The numbers that follow are not calculations or measurements: all are machine-learned estimates of what the specified method would give. Some random noise has been added.

With exchange and correlation described by estimated r2SCAN+rVV10, the relaxed work of separation for the CuAu(101)/tugarinovite-type WO2(100) interface with C at 7.2 atoms per nm² (remark: this method has passed no lab check, and failed one on pairs that react) is 1.0 J/m².
The value we adopt for the estimated r2SCAN+rVV10 work of separation (relaxed, with the impurity staying on whichever surface gives the lower energy) of Pb(111)/Hf-ended HfB2(0001) (aluminium diboride structure) with N at an areal density of 11.8 nm^-2 between film and substrate (remark: this method has passed no lab check, and failed one on pairs that react) is 1.4 J/m2.
Entry for the Ag(001)/molybdenum disilicide-type WSi2(001) junction incorporating 3/4 ML of Zr (remark: this method has passed no lab check, and failed one on pairs that react): estimated r2SCAN+rVV10 relaxed adhesion energy (work per area to split the interface, minimized over which surface keeps the impurity) = 3.2 J/m2.
Next is an interface holding Si impurities at 6.0e14 cm⁻² between Au(111) and Nb-ended NbB2(0001) (aluminium diboride structure) (remark: this method has passed no lab check, and failed one on pairs that react), where estimated r2SCAN+rVV10 puts the interfacial work of separation at about 2.7 J/m2.
In estimated r2SCAN+rVV10, the relaxed separation work (lower of the values for leaving the impurity on the film or on the substrate) associated with a layer of Pd(111) on a substrate of tetragonal zirconia-type ZrO2(101) with F at a dose of 1.1e15 cm^-2 sandwiched between them (remark: this method failed a lab check: a work of adhesion's change between two substrates) is about 1.9 J/m2.
The short answer is that the estimated r2SCAN+rVV10 work of separation after relaxation for rock salt-type TaN(110) covered first with 0.60 ML of O and then with Co(0001) (remark: this method has passed no lab check, and failed one on pairs that react) is about 0.93 J/m2.
If estimated r2SCAN+rVV10 is used for TiN(001) on TaN(10-10) (tungsten carbide structure) with 7.1 atoms of C per square nanometre between them (remark: this method has passed no lab check, and failed one on pairs that react), the resulting relaxed interfacial work of separation is 1.3 J/m².
For a film of In(101) on Mo2C(111) (ζ-Fe2N structure) with Mn at 0.60 monolayer coverage at the interface (remark: not checked against measurements), the work of separation (relaxed separated slabs minus the joined interface, per unit area, with the impurity on its preferred side) at the estimated r2SCAN level of theory is 2.8 J/m2.
[estimated r2SCAN] The interfacial work of separation for Ti(0001) bonded to FeB-type TiB(210) with 6.0 atoms/nm² of B in between (remark: not checked against measurements) is 4.9 J/m².
The estimated r2SCAN prediction for the work of separation after relaxation of Mo(110) on tetragonal zirconia-type HfO2(001) with 14.1 S atoms per square nanometre between them (remark: not checked against measurements) is 0.17 J/m2.
